* interface of SrHfO3 with BiInO3, (001) orientation, at the in-plane lattice constant of LaScO3: an ML model of a dielectric-dependent hybrid + SOC (remark: this method failed a lab check) electron barrier from the first layer into the second -1.68 eV
* interface of BaxPb1−xHfO3 (x = 0.5) with BaTiO3, (001) orientation, at the in-plane lattice constant of SrZr0.75Sn0.25O3: an ML model of a dielectric-dependent hybrid + SOC (remark: this method failed a lab check) electron barrier from the first layer into the second -1.23 eV
* CaHfO3/NaNbO3 on NaNbO3(001): an ML model of a dielectric-dependent hybrid + SOC (remark: this method failed a lab check) electron barrier from the first layer into the second -3.09 eV
* interface of CaxPb1−xHfO3 (x = 0.5) with SrSnO3, (001) orientation, at the in-plane lattice constant of Ba0.5Pb0.5SnO3: an ML model of a dielectric-dependent hybrid + SOC (remark: this method failed a lab check) electron barrier from the first layer into the second -1.92 eV
* interface of BaGeO3 with KxAg1−xNbO3 (x = 0.5), (001) orientation, at the in-plane lattice constant of YAl0.5Sc0.5O3: an ML model of a dielectric-dependent hybrid + SOC (remark: this method failed a lab check) electron barrier from the first layer into the second 0.89 eV
* interface of β-(InxGa1−x)2O3 (x = 0.125) with β-(AlxGa1−x)2O3 (x = 0.375), (001) orientation, at the in-plane lattice constant of β-Al1.5In0.5O3: an ML model of a dielectric-dependent hybrid + SOC (remark: this method failed a lab check) electron barrier from the first layer into the second 0.80 eV
* PbZrO3/KTa0.25Nb0.75O3 on LaScO3(001): an ML model of a dielectric-dependent hybrid + SOC (remark: this method failed a lab check) electron barrier from the first layer into the second -1.19 eV
* interface of BaxPb1−xSnO3 (x = 0.5) with BaxPb1−xZrO3 (x = 0.5), (001) orientation, at the in-plane lattice constant of BaZr0.25Ti0.75O3: an ML model of a dielectric-dependent hybrid + SOC (remark: this method failed a lab check) electron barrier from the first layer into the second 1.75 eV
* interface of NaNbO3 with NaTaxSb1−xO3 (x = 0.25), (001) orientation, at the in-plane lattice constant of SrTiO3: an ML model of a dielectric-dependent hybrid + SOC (remark: this method failed a lab check) electron barrier from the first layer into the second 0.32 eV
* interface of SrSnxTi1−xO3 (x = 0.5) with Ba0.5Sr0.5Sn0.5Ti0.5O3, (001) orientation, at the in-plane lattice constant of La0.5Bi0.5LuO3: an ML model of a dielectric-dependent hybrid + SOC (remark: this method failed a lab check) electron barrier from the first layer into the second -0.08 eV
* interface of BaxSr1−xHfO3 (x = 0.5) with SrZrO3, (001) orientation, at the in-plane lattice constant of LaSc0.5Lu0.5O3: an ML model of a dielectric-dependent hybrid + SOC (remark: this method failed a lab check) electron barrier from the first layer into the second -0.16 eV
* interface of CaHfO3 with KxAg1−xTaO3 (x = 0.5), (001) orientation, at the in-plane lattice constant of Sr0.5Pb0.5SnO3: an ML model of a dielectric-dependent hybrid + SOC (remark: this method failed a lab check) electron barrier from the first layer into the second -2.50 eV
* Ba0.5Pb0.5TiO3/La0.5Bi0.5In0.5Y0.5O3 on Ba0.5Ca0.5ZrO3(001): an ML model of a dielectric-dependent hybrid + SOC (remark: this method failed a lab check) electron barrier from the first layer into the second 1.60 eV
* interface of β-(InxGa1−x)2O3 (x = 0.25) with β-Al0.5In0.25Ga1.25O3, (010) orientation, at the in-plane lattice constant of β-Al0.25Ga1.75O3: an ML model of a dielectric-dependent hybrid + SOC (remark: this method failed a lab check) electron barrier from the first layer into the second 0.74 eV
* interface of Ba0.5Sr0.5Zr0.25Sn0.75O3 with KTaO3, (001) orientation, at the in-plane lattice constant of NdScO3: an ML model of a dielectric-dependent hybrid + SOC (remark: this method failed a lab check) electron barrier from the first layer into the second -1.17 eV
* β-Al1.5In0.5O3/β-Al1.25Ga0.75O3 on β-In0.25Ga1.75O3(−201): an ML model of a dielectric-dependent hybrid + SOC (remark: this method failed a lab check) electron barrier from the first layer into the second -0.06 eV
* interface of YxBi1−xInO3 (x = 0.5) with LaScO3, (001) orientation, at the in-plane lattice constant of SrGeO3: an ML model of a dielectric-dependent hybrid + SOC (remark: this method failed a lab check) electron barrier from the first layer into the second 1.04 eV
* interface of PbTiO3 with SrZrxSn1−xO3 (x = 0.5), (001) orientation, at the in-plane lattice constant of AgTaO3: an ML model of a dielectric-dependent hybrid + SOC (remark: this method failed a lab check) electron barrier from the first layer into the second 2.79 eV
* interface of KTaO3 with KTaxSb1−xO3 (x = 0.5), (001) orientation, at the in-plane lattice constant of KTaO3: an ML model of a dielectric-dependent hybrid + SOC (remark: this method failed a lab check) electron barrier from the first layer into the second 0.89 eV
* interface of β-Al1.5In0.25Ga0.25O3 with β-AlxIn1−xGaO3 (x = 0.75), (001) orientation, at the in-plane lattice constant of β-Ga2O3: an ML model of a dielectric-dependent hybrid + SOC (remark: this method failed a lab check) electron barrier from the first layer into the second -0.43 eV
* β-Al0.5In0.25Ga1.25O3/β-Al1.25Ga0.75O3 on β-AlIn0.5Ga0.5O3(001): an ML model of a dielectric-dependent hybrid + SOC (remark: this method failed a lab check) electron barrier from the first layer into the second 0.84 eV
* interface of PbHfxTi1−xO3 (x = 0.25) with BaxSr1−xHfO3 (x = 0.5), (001) orientation, at the in-plane lattice constant of BiScO3: an ML model of a dielectric-dependent hybrid + SOC (remark: this method failed a lab check) electron barrier from the first layer into the second 2.16 eV
* interface of AgTaO3 with PbSnO3, (001) orientation, at the in-plane lattice constant of KTa0.25Nb0.75O3: an ML model of a dielectric-dependent hybrid + SOC (remark: this method failed a lab check) electron barrier from the first layer into the second -0.13 eV
* interface of β-Ga2O3 with β-AlGaO3, (001) orientation, at the in-plane lattice constant of β-In2O3: an ML model of a dielectric-dependent hybrid + SOC (remark: this method failed a lab check) electron barrier from the first layer into the second 0.79 eV